None of the values below was calculated or measured; each is a machine-learned estimate of what the named method would yield. Some random noise has been added.

For the Nb(110)/Ti-ended Ti2AlN(0001) (211 MAX structure) junction incorporating 6.5e14 B atoms per square centimetre (remark: not checked against measurements), ML-r2SCAN gives the impurity-modified work of separation as 5.3 J/m2.
The ML-r2SCAN data give the separation energy per unit area (after relaxation, impurity kept on the side that minimizes the energy) for ZrO2(001) (tetragonal zirconia structure) covered first with 3.5 atoms of F per square nanometre and then with Sn(100) (remark: not checked against measurements) as about 0.91 J/m².
For W(110) on TiC(110) (rock salt structure) with 12.6 Mn atoms per square nanometre where the two meet (remark: this method has passed no lab check, and failed one on pairs that react), we find the ML-r2SCAN+rVV10 impurity-modified work of separation to be 5.24 J/m2.
For reference, the ML-r2SCAN film-substrate work of separation (including relaxation, with the impurity remaining on the surface where it is more stable) for NiAl(110) deposited over B at 3/4 monolayer coverage on Si-ended 312 MAX-type Ti3SiC2(0001) (remark: not checked against measurements) is about 1.6 J/m².
With the ML-r2SCAN functional, the relaxed film-substrate work of separation for Ag(001) in contact with Ti-ended Mn5Si3-type Ti5Si3(0001) across an interface containing a sheet density of 6.3e14 O atoms per cm² (remark: not checked against measurements) works out to about 0.6 J/m2.
Estimated relaxed work of adhesion for the interface between Rh(001) and SnO2(110) (rutile structure) containing 2.3e14 Si atoms per square centimetre (remark: not checked against measurements) (ML-r2SCAN): 1.1 J/m².
